Surrogate-model predictions

At the estimated HSE06 level, the nearest-neighbour configuration of Ba occupying one Al site and a single Be atom replacing Al in wurtzite AlN (space group P63mc) shows a charge-conserving binding energy for Ba_Al(+2) + Be_Al(0) → Ba_Al–Be_Al(+2) of 1.25 eV.
At the surrogate r2SCAN level, Ge migration by the vacancy mechanism in ZrO2 (space group P42/nmc) (tetragonal, on Zr's site, paired with a vacancy of Zr, charge -4) shows an activation energy for migration of 2.74 eV.
According to ML-HSE06, the As_In-La_In complex in zinc-blende InP (space group F-43m) (remark: shallow levels aren't counted) has a thermodynamic +2/+1 level above the valence band of 0.58 eV.
According to ML-estimated HSE06, Be occupying one Ga site immediately neighbouring one Sr atom in place of a host Ga atom in β-Ga2O3 has a binding energy for E_F pinned at the conduction band's bottom of -0.03 eV.
According to ML-predicted HSE06, a complex of the In monovacancy and substitutional Sr on the Ga site at nearest-neighbour separation in InGaZnO4 (space group P2/m) (an ordered alloy) (remark: shallow levels aren't counted) has a +1/0 thermodynamic level (from VBM) of 0.68 eV.
At the ML-HSE06 level, Y on Ga's site next to a vacancy of Ga in wurtzite GaN shows a fixed-charge binding energy for Y_Ga(0) + v_Ga(-3) → Y_Ga–v_Ga(-3) of 0.57 eV.
At the ML-predicted HSE06 level, a complex of B substituting for C and a F interstitial in 4H-SiC (space group P63mc) (remark: shallow levels aren't counted) shows a thermodynamic charge transition level (+2/+1) from the valence band of 0.33 eV.
At the ML-estimated r2SCAN level, the Cl interstitial carrying total charge -1 in MgO (rock-salt) shows a long-range migration barrier of 1.08 eV.
According to estimated r2SCAN, Ta migration by the interstitial mechanism in In2O3 (space group Ia-3) (bixbyite, charge +2) has an energy barrier for diffusion (excluding formation) of 1.84 eV.
At the estimated HSE06 level, As on Se's site next to Te on Se's site in cubic ZnSe (remark: shallow levels aren't counted) shows a thermodynamic charge transition level (0/-1) from the valence band of 0.57 eV.
According to ML-predicted HSE06, As in place of one Si atom paired with an extra, interstitial Be atom in β-Si3N4 has a binding energy with the Fermi level at the conduction band's bottom of 1.34 eV.
According to ML-predicted r2SCAN, Te on interstitial sites in charge state +2 in quartz-type GeO2 has an activation energy for migration of 0.92 eV.